Task: estimate the ML-r2SCAN+rVV10 with HSE06 band edges result for interstitial H in BaMg2P2 (P-3m1) (in the growth that favours it most) (remark: further charges may be stable).
Answer: formation energy with Fermi level in mid gap 1.3 eV

Task: estimate the ML-r2SCAN+rVV10 with HSE06 band edges result for an indium atom occupying a cadmium lattice site (In(Cd)) in Cd₄TeSeS₂ (I4̄2m) (optimal growth conditions for forming the defect) (remark: further charges may be stable).
Answer: formation energy with Fermi level in mid gap -0.4 eV

Task: estimate the ML-r2SCAN+rVV10 with HSE06 band edges result for antisite bismuth on the yttrium sublattice (Bi(Y)) in YBiS₃ (P2₁/m) (optimal growth conditions for forming the defect) (remark: further charges may be stable).
Answer: formation energy with Fermi level in mid gap 0.1 eV

Q: What does ML-r2SCAN with HSE06 band edges give for interstitial bismuth (Biᵢ) in Bi₂B₄O₉ (Pbam) (optimal growth conditions for forming the defect) (remark: further charges may be stable)?
A: The formation energy with Fermi level in mid gap is 4.2 eV.